Estimated by a model fitted to DFT

Within ML-estimated r²SCAN+rVV10, Ag(111)/AlF₃(112̄0) (remark: this method failed a lab check: a work of adhesion's change between two substrates) is found to have a work of separation of 0.28 J/m2.
P2₁2₁2₁ GeF₂(100) with an I4/mmm TiAl₃(112) overlayer was studied in ML-estimated r²SCAN+rVV10 (remark: this method failed a lab check: work of separation), where its work of separation equals 1.29 J/m2.
Within ML-estimated r²SCAN+rVV10, P2₁2₁2₁ BaGeO₃(001) with a P4/mbm Nb₃Si₂(111) overlayer (remark: this method failed a lab check: work of separation) is found to have a work of separation of 1.57 J/m2.
P42/mnm TaO2(101) on Fddd TiSi2(001) was studied in ML-estimated r²SCAN+rVV10, where its work of separation equals 2.67 J/m2.
Within ML-estimated r²SCAN+rVV10, Pm3̄m TmAu(100) with a P6/mmm ScB₂(112̄0) overlayer is found to have a work of separation of 3.07 J/m2.
Fm-3m RbF(100) on R-3m AgScO2(01-12) was studied in ML-estimated r²SCAN+rVV10, where its work of separation equals 0.58 J/m2.
P3̄m1 TiS₂(0001) with a Fm3̄m NdSe(100) overlayer was studied in ML-estimated r²SCAN+rVV10 (remark: this method failed a lab check: work of separation), where its work of separation equals 1.6 J/m2.
R3̄m Sr₃P₂O₈(0001) with a P4₂/mnm RuO₂(101) overlayer was studied in ML-estimated r²SCAN+rVV10 (remark: this method failed a lab check: work of separation), where its work of separation equals 0.66 J/m2.